Machine-learning estimates, not calculations

compound	space group	system	method	remark	result
elemental silicon	-	defect pair of a substitutional Zn dopant and the vanadium interstitial	ML-estimated HSE06 hybrid DFT	shallow levels aren't counted	transition level above valence band (+1/0) 0.44 eV
bixbyite In2O3	-	La on In's site next to Na on In's site	estimated HSE06	-	binding energy (positive if they attract) (between neutral defects) 0.6 eV
wurtzite GaN	P63mc	complex of the O-on-N substitution and interstitial Cr at nearest-neighbour separation	ML-predicted HSE06	-	binding energy for all-neutral constituents 0.37 eV
monoclinic ZrO2	P21/c	complex of an As_O substitution and Sr substituting for Zr	surrogate HSE06	-	charge-neutral pair binding energy 3.63 eV
Hf0.5Zr0.5O2 in hafnia's polar orthorhombic form, with Hf and Zr in alternate (001) planes	-	Cd substituting for Hf and the C_Zr substitutional defect on neighbouring sites	estimated HSE06	shallow levels aren't counted	-1/-2 level, VBM-referenced 1.44 eV
α-Al2O3	-	Ga substituting for O paired with Te substituting for O	estimated HSE06	-	binding energy (positive if they attract) (Ga_O(-2) + Te_O(0) → Ga_O–Te_O(-2)) 0.92 eV
4H-SiC	-	Zn occupying one C site next to one O atom in an interstitial position	estimated HSE06	-	binding energy, neutral complex from neutral partners 1.6 eV
polar orthorhombic HfO2	-	first-neighbour pair formed by F substituting for O and the Fe interstitial	ML-predicted HSE06	-	neutral complex dissociation energy 0.65 eV
rutile GeO2	P42/mnm	nearest-neighbour pair of substitutional Ca on the Ge site and Ga occupying one Ge site	ML-predicted HSE06	shallow levels aren't counted	ε(-2/-3) above the valence band maximum 1.95 eV
C	Fd-3m	migration of interstitial Al, diamond-cubic, charge 0	ML-predicted r2SCAN	-	migration energy 1.6 eV
CdTe	-	0 state of Pd(i), zinc-blende	ML-predicted HSE06	-	hopping barrier for long-range diffusion 0.42 eV
cubic Y2O3	Ia-3	complex of interstitial N and an extra H atom between lattice sites at nearest-neighbour separation	ML-predicted HSE06	shallow levels aren't counted	-2/-4 thermodynamic level below the CBM 0.86 eV
ordered zinc-blende SiGe	F-43m, #216	vanadium interstitial migration, neutral	ML-estimated HSE06 hybrid DFT	-	migration barrier 1.52 eV
hexagonal La2O3	-	first-neighbour pair formed by I occupying one O site and In substituting for La	ML-HSE06	shallow levels aren't counted	+5/+3 charge-state transition energy above the VBM 0.29 eV
InGaZnO4	P2/m	complex of a single La atom replacing Zn and Sb on the Zn sublattice at nearest-neighbour separation, an ordered alloy	surrogate HSE06	-	charge-conserving binding energy for La_Zn(+1) + Sb_Zn(+3) → La_Zn–Sb_Zn(+4) -0.79 eV